Learned estimates of DFT results for materials that may not exist (not first-principles results):

Task: estimate the ML-r2SCAN+rVV10 result for a ScGe(001) [Cmcm]/LaCuOS(102) [P4/nmm] junction (remark: this method failed a lab check).
Answer: separation work 1.33 J m⁻²

Task: estimate the ML-r2SCAN+rVV10 result for a SrF2(111) [Fm-3m]/Zr5Si3(10-10) [P63/mcm] junction (remark: this method failed a lab check).
Answer: separation work 1.16 J m⁻²

Q: What does ML-r2SCAN+rVV10 give for a La(110) [Fm-3m]/Th2N2Te(102) [I4/mmm] junction (remark: this method failed a lab check)?
A: The separation work is 1.38 J m⁻².

Task: estimate the ML-r2SCAN+rVV10 result for a PbS(110) [Fm-3m]/HfSe3(001) [P21/m] junction (remark: this method failed a lab check).
Answer: separation work 0.33 J m⁻²

Task: estimate the ML-r2SCAN+rVV10 result for a ScPt(110) [Pm-3m]/BaHfN2(001) [P4/nmm] junction (remark: this method failed a lab check).
Answer: separation work 1.20 J m⁻²

Q: What does ML-r2SCAN+rVV10 give for a ZnAl2Te4(100) [I-4]/MgGeP2(001) [I-42d] junction (remark: this method failed a lab check)?
A: The separation work is 1.01 J m⁻².

Task: estimate the ML-r2SCAN+rVV10 result for Fm-3m NbN(100) on Pm-3m LaPd3(110) (remark: this method failed a lab check).
Answer: separation work 2.31 J m⁻²

Task: estimate the ML-r2SCAN+rVV10 result for a ScAl3N4(010) [Cm] [wurtzite (11-20)]/CaF2(110) [Fm-3m] junction (remark: this method failed a lab check).
Answer: separation work 1.20 J m⁻²

Q: What does ML-r2SCAN+rVV10 give for a NdTe(100) [Fm-3m]/GdTaO4(001) [P2/c] junction (remark: this method failed a lab check)?
A: The separation work is 0.81 J m⁻².

Q: What does ML-r2SCAN+rVV10 give for I41/a CaWO4(001) on P6322 BaAl2O4(10-10), fit 2 (remark: this method failed a lab check)?
A: The separation work is 1.48 J m⁻².

Q: What does ML-r2SCAN+rVV10 give for a ScSi(010) [Cmcm]/InS(100) [Pnnm] junction (remark: this method failed a lab check)?
A: The separation work is 1.32 J m⁻².

Task: estimate the ML-r2SCAN+rVV10 result for I41/amd Sn(100) on P-62m Pd2Si(11-21) (remark: this method failed a lab check).
Answer: separation work 1.81 J m⁻²

Q: What does ML-r2SCAN+rVV10 give for a LaMg2(111) [Fd-3m]/Ba2ZnBi2(010) [Ibam] junction (remark: this method failed a lab check)?
A: The separation work is 0.91 J m⁻².

Task: estimate the ML-r2SCAN+rVV10 result for an Er2O2Se(01-11) [P-3m1]/Ir(100) [Fm-3m] junction (remark: this method failed a lab check).
Answer: separation work 2.03 J m⁻²

Q: What does ML-r2SCAN+rVV10 give for a ZrB2(10-11) [P6/mmm]/GeSe(100) [Pnma] junction, lattice match 2 (remark: this method failed a lab check)?
A: The separation work is 1.42 J m⁻².

Task: estimate the ML-r2SCAN+rVV10 result for a SnO(001) [P4/nmm]/SrBr2(001) [P4/n] junction (remark: this method failed a lab check).
Answer: separation work 0.25 J m⁻²